formula; theory; n-type Schottky barrier [eV]
magnesium(0001)/calcium oxide (110) interface; ML-r2SCAN+rVV10 with HSE06 band edges; 1.29
CuPd(110)/calcium oxide (001) interface; ML-r2SCAN+rVV10 with HSE06 band edges; 3.01
cobalt(0001)/aluminum fluoride (01−12) interface; ML-r2SCAN+rVV10 with HSE06 band edges; 2.34
calcium(111)/Mg-terminated potassium magnesium fluoride (001) interface; ML-r2SCAN+rVV10 with HSE06 band edges; 2.09
silver(001)/strontium fluoride (110) interface; ML-r2SCAN+rVV10 with HSE06 band edges; 4.03
Cu3Au(111)/indium tantalate (010) interface; ML-r2SCAN+rVV10 with HSE06 band edges; 2.10
tantalum(110)/thorium dioxide (110) interface; ML-r2SCAN+rVV10 with HSE06 band edges; 1.87
iridium(001)/zinc metatitanate (0001) interface; ML-r2SCAN+rVV10 with HSE06 band edges; 2.30
nickel(111)/sodium oxide (111) interface; ML-r2SCAN+rVV10 with HSE06 band edges; 2.52
zirconium(0001)/lithium phosphate (010) interface; ML-r2SCAN+rVV10 with HSE06 band edges; 3.05
CuPd(110)/layered boron nitride-structured boron nitride (0001) interface; ML-r2SCAN+rVV10 with HSE06 band edges; 3.32
Zn(0001) on BaWO4(001) (scheelite structure); ML-r2SCAN+rVV10 with HSE06 band edges; 2.00
Pt3Sn(111)/sodium oxide (110) interface; ML-r2SCAN+rVV10 with HSE06 band edges; 1.16
nickel(001)/magnesium oxide (001) interface; ML-r2SCAN+rVV10 with HSE06 band edges; 3.38
lanthanum(001)/hafnium silicate (101) interface; ML-r2SCAN+rVV10 with HSE06 band edges; 2.26
Cd(0001) on ZrO2(100) (polar orthorhombic hafnia structure); ML-r2SCAN+rVV10 with HSE06 band edges; 0.99
ruthenium aluminide (110)/lithium oxide (110) interface; ML-r2SCAN+rVV10 with HSE06 band edges; 3.41
Nb(110) on MgCO3(10−14) (calcite structure); ML-r2SCAN+rVV10 with HSE06 band edges; 2.14
lead(001)/Zr-terminated calcium zirconate (010) interface; ML-r2SCAN+rVV10 with HSE06 band edges; 2.17
Pb(111) on TiO2(110) (rutile structure); ML-r2SCAN+rVV10 with HSE06 band edges; 0.52
zinc(0001)/sodium tantalate (010) interface; ML-r2SCAN+rVV10 with HSE06 band edges; 0.45
ruthenium(0001)/gallium nitride (10−10) interface; ML-r2SCAN+rVV10 with HSE06 band edges; 1.47
Cu3Au(111)/calcium molybdate (112) interface; ML-r2SCAN+rVV10 with HSE06 band edges; 0.84
sodium(110)/sodium tantalate (010) interface; ML-r2SCAN+rVV10 with HSE06 band edges; -0.08
tungsten(110)/TiO2-terminated strontium titanate (001) interface; ML-r2SCAN+rVV10 with HSE06 band edges; 0.16
W(110) on GeO2(0001) (quartz structure); ML-r2SCAN+rVV10 with HSE06 band edges; 0.83
zinc(0001)/aluminum fluoride (10−10) interface; ML-r2SCAN+rVV10 with HSE06 band edges; 1.89
ruthenium(0001)/lanthanum oxyorthosilicate (−101) interface; ML-r2SCAN+rVV10 with HSE06 band edges; 2.82
CuAu(101)/yttrium oxide (110) interface; ML-r2SCAN+rVV10 with HSE06 band edges; 2.77
cerium(111)/potassium magnesium fluoride (110) interface; ML-r2SCAN+rVV10 with HSE06 band edges; 2.25
CuPd(110)/magnesium orthosilicate (100) interface; ML-r2SCAN+rVV10 with HSE06 band edges; 3.84
Os(0001) on BaO(001) (rock salt structure); ML-r2SCAN+rVV10 with HSE06 band edges; 1.96